Estimated by a model fitted to DFT

surrogate r²SCAN+rVV10 gives cubic DyH2(110) on top of cubic AgBr(110) (remark: this method failed a lab check: work of separation) a separation work of 1.4 J/m^2.
surrogate r²SCAN+rVV10 gives hexagonal Pt2Ge(10-10) on top of orthorhombic BaZnOS(110) (remark: this method failed a lab check: work of separation) a separation work of 1.37 J/m^2.
surrogate r²SCAN+rVV10 predicts that MoSi2-type TaNi2(001) on top of orthorhombic W2C(111) has a separation work of 4.88 J/m^2.
surrogate r²SCAN+rVV10 gives Au(001) in contact with SnO(001) (remark: this method failed a lab check: a work of adhesion's change between two substrates) an ideal work of separation (W_sep) of 1.28 J/m^2.
surrogate r²SCAN+rVV10 gives Pmmn RuB2(001) on I4/mmm Mn2Au(001) a separation work of 3.93 J/m^2.
surrogate r²SCAN+rVV10 gives hexagonal ZrNi3(10-10) on top of hexagonal Hf(0001) a separation work of 4.86 J/m^2.
surrogate r²SCAN+rVV10 gives Al(111) in contact with BaF2(110) (remark: this method failed a lab check: a work of adhesion's change between two substrates) an ideal work of separation (W_sep) of 0.44 J/m^2.
surrogate r²SCAN+rVV10 gives P63/mmc Zn(0001) on Pnnm CuSe2(101) a separation work of 0.84 J/m^2.